ML estimates for materials that may not exist.

Compound & Space group & Method & Best-axis ρλ [×10⁻¹⁶ Ω m²] \\
\hline
Zn$_9$Dy$_2$Ca & P-4m2, tetragonal & ML-r²SCAN & 12 \\